This document contains no calculations or measurements, only machine-learned estimates of what each named method would give. Some random noise has been added.

Based on ML-estimated HSE06, the sequential binding energy (energy with which the preformed neutral cluster holds one further neutral interstitial) for the defect in diamond cubic Si (Fd-3m) made by adding interstitial Mn to the N4V complex is estimated at 0.71 eV.
The value we adopt for the ML-estimated HSE06 binding energy (positive if they attract) (between neutral defects) of the Bi_Si–Zr_i center in Si-I is 0.5 eV.
The ML-estimated HSE06 number for the vacancy-dopant cluster binding energy (amount by which the neutral cluster lies below all its isolated neutral parts) of the dopant-decorated vacancy BiTeV in diamond cubic Si (Fd-3m) is 4.79 eV.
The value we adopt for the ML-estimated HSE06 interstitial-to-cluster binding energy of the Ag interstitial held at a single TeV defect in Ge (remark: all defects neutral) is 2.9 eV.
